- NbOxNy glass (N/(N+O) = 0.2): ML-r²SCAN+rVV10 (remark: a learned potential made the glass) modulus of elasticity 94 GPa
- Si0.77Te0.23O2 glass: ML-r²SCAN+rVV10 (remark: a learned potential made the glass) modulus of elasticity 57 GPa
- Nb0.48Hf0.39Y0.13O2.175 glass: ML-r²SCAN+rVV10 (remark: a learned potential made the glass) modulus of elasticity 104 GPa
- Lu91O9 glass (ρ = 2.232 g/cm³): ML-r²SCAN+rVV10 (remark: a learned potential made the glass) modulus of elasticity 59 GPa
- In26Sb2Se72 glass: ML-r²SCAN+rVV10 (remark: a learned potential made the glass) modulus of elasticity 25.4 GPa
- amorphous Sn49In35Ga16 oxide: ML-r²SCAN+rVV10 (remark: a learned potential made the glass) modulus of elasticity 121 GPa
- C9H10N9Ta72 glass (ρ = 2.350 g/cm³): ML-r²SCAN+rVV10 (remark: a learned potential made the glass) modulus of elasticity 214 GPa
- amorphous Si57N43 at 2.180 g/cm³: ML-r²SCAN+rVV10 (remark: a learned potential made the glass) modulus of elasticity 131 GPa
- Y0.63Nb0.37O1.87 glass: ML-r²SCAN+rVV10 (remark: a learned potential made the glass) modulus of elasticity 105 GPa
- Ag15Ge12In19Se54 glass: ML-r²SCAN+rVV10 (remark: a learned potential made the glass) modulus of elasticity 33.9 GPa
- B60Co34Si6 glass: ML-r2SCAN (remark: a learned potential made the glass; the modulus is about 15% above a fully relaxed glass's) modulus of elasticity 221 GPa
- Ti0.47La0.35Zr0.1Si0.08O1.825 glass: ML-r²SCAN+rVV10 (remark: a learned potential made the glass) modulus of elasticity 100 GPa
- In0.5Ta0.27Zn0.23O1.655 glass: ML-r²SCAN+rVV10 (remark: a learned potential made the glass) modulus of elasticity 102 GPa
- amorphous Fe65Ni27Zr8: ML-r2SCAN (remark: a learned potential made the glass; the modulus is about 15% above a fully relaxed glass's) modulus of elasticity 135 GPa
- Si0.58Al0.42OxNy glass (N/(N+O) = 0.5): ML-r²SCAN+rVV10 (remark: a learned potential made the glass) modulus of elasticity 180 GPa
- Hf0.44Si0.4P0.16O2.08 glass: ML-r²SCAN+rVV10 (remark: a learned potential made the glass) modulus of elasticity 81 GPa
- P0.86Bi0.14O2.36 glass: ML-r²SCAN+rVV10 (remark: a learned potential made the glass) modulus of elasticity 52.7 GPa
- amorphous Hf97Ta3 oxide: ML-r²SCAN+rVV10 (remark: a learned potential made the glass) modulus of elasticity 151 GPa
- As42S11Sn24Te23 glass: ML-r²SCAN+rVV10 (remark: a learned potential made the glass) modulus of elasticity 27.6 GPa
- amorphous Mo86Ge10Hf4 oxide: ML-r²SCAN+rVV10 (remark: a learned potential made the glass) modulus of elasticity 41.9 GPa
- amorphous Zn44Lu31Al25 oxide: ML-r²SCAN+rVV10 (remark: a learned potential made the glass) modulus of elasticity 105 GPa
- glassy Ba30Co6Ni64: ML-r2SCAN (remark: a learned potential made the glass; the modulus is about 15% above a fully relaxed glass's) modulus of elasticity 35.6 GPa
- Y0.51B0.49OxNy glass (N/(N+O) = 0.5): ML-r²SCAN+rVV10 (remark: a learned potential made the glass) modulus of elasticity 101 GPa
- amorphous Sb21Te70Se9: ML-r²SCAN+rVV10 (remark: a learned potential made the glass) modulus of elasticity 20.4 GPa